Learned estimates of DFT results for known or invented materials

tetragonal Sc2PtNi2GaAl2 (P-4m2) was studied in ML-DFT-r2SCAN, where its E_f equals -0.80 eV per atom.
Within ML-DFT-r2SCAN, the (01-15) surface plane of rhombohedral lutetium gallium silver oxide (Lu3Ga2Ag3O9) (R-3m) (from the bulk band edges) is found to have an IP of 5.08 eV.
Within ML-r2SCAN with HSE06 band edges, the ZrOs2/InGaP2(001) contact (remark: this method failed a lab check) is found to have an electron Schottky barrier of 0.65 eV.
amorphous Sc25Te51Se24 was studied in ML-r2SCAN with HSE06's shift (remark: a learned potential made the glass; this method failed a lab check), where its estimated E_Tauc equals 1.09 eV.
Within ML-DFT-r2SCAN, an amorphous SiO2/HfO2 stack with an oxide layer whose cations are 50% barium and 50% phosphorus (remark: a learned potential made the glass; this method failed a lab check; the HfO2 is largely crystalline) is found to have a V_t shift of -0.846 V.
Fm-3m CaF2(110) on Ibam SiSe2(010) was studied in ML-r2SCAN+rVV10 with HSE06 band edges, where its ΔE_v (film relative to the substrate) equals -2.67 eV.
amorphous Zr82Ta9Sr9 oxide was studied in ML-r2SCAN with HSE06's shift (remark: a learned potential made the glass; this method failed a lab check), where its estimated E_Tauc equals 5.04 eV.
Within ML-r2SCAN+rVV10, amorphous Al33Sn23Zr23Zn21 oxide (remark: a learned potential made the glass) is found to have a modulus of elasticity in tension of 131 GPa.
Within ML-DFT-r2SCAN, hexagonal V-W-In compound V3WIn4 (P-6m2) is found to have a room-temperature resistivity of 57 uOhm cm.
the PbZrO3(001)/Bi2O2Se(101) heterojunction was studied in ML-r2SCAN+rVV10 with HSE06 band edges, where its ΔE_v (film relative to the substrate) equals -0.76 eV.
tetragonal Mn4Te5Pt (P4/mmm) was studied in ML-DFT-r2SCAN, where its estimated energy gap equals 0.00 eV.
rhombohedral antimony triiodide (SbI3) (R-3) was studied in ML-r2SCAN+U+rVV10 and HSE06, where its ε(0) equals 17.9.
orthorhombic calcium lithium rhodium nitride (Ca2LiRhN2) (Pmmm) was studied in ML-DFT-r2SCAN, where its free-carrier plasma frequency equals 3.91 eV.
monoclinic RbTlSiTe2S (C2/m) was studied in ML-r2SCAN+rVV10, where its E_f equals -0.69 eV per atom.
Within ML-r2SCAN+rVV10, monolayer HfS2 contacted by NiSi2(110) is found to have an unrelaxed work of separation W_sep of 0.36 J/m2.
Within ML-DFT-r2SCAN, AcFe6Co8Si3 (P-6m2) is found to have a room-temperature resistivity of 34.9 uOhm cm.